Output of a DFT surrogate (not calculations):

When amorphous La0.8Hf0.2O1.37N0.15 on GaN is calculated with ML-r2SCAN with hybrid band edges (remark: a learned potential made the glass; this method failed a lab check), the electron barrier is 1.49 eV.
When Zn0.8Ti0.2O1.2 in contact with 4H-SiC is calculated with ML-r2SCAN with hybrid band edges (remark: a learned potential made the glass; this method failed a lab check), the electron barrier is -1.15 eV.
We ran ML-r2SCAN with hybrid band edges on Sr0.8Ga0.2O1.1 in contact with GaN (remark: a learned potential made the glass; this method failed a lab check) and found that its electron barrier is 1.20 eV.
We ran ML-r2SCAN with hybrid band edges on amorphous B0.7Dy0.3O1.5 on monolayer MoSe2 (remark: a learned potential made the glass; this method failed a lab check; 4f levels left out) and found that its electron barrier is 2.75 eV.
We ran ML-r2SCAN with hybrid band edges on Ti0.8Tb0.2O1.9 in contact with Si (remark: a learned potential made the glass; this method failed a lab check; 4f levels left out) and found that its electron barrier is 0.27 eV.
We ran ML-r2SCAN with hybrid band edges on Tb2O3 in contact with GaN (remark: a learned potential made the glass; this method failed a lab check; 4f levels left out) and found that its electron barrier is 1.19 eV.
We ran ML-r2SCAN with hybrid band edges on HfO1.45N0.36 in contact with Si (remark: a learned potential made the glass; this method failed a lab check) and found that its electron barrier is 1.18 eV.
When amorphous Be0.9In0.1O1.05 on 4H-SiC is calculated with ML-r2SCAN with hybrid band edges (remark: a learned potential made the glass; this method failed a lab check), the electron barrier is 0.52 eV.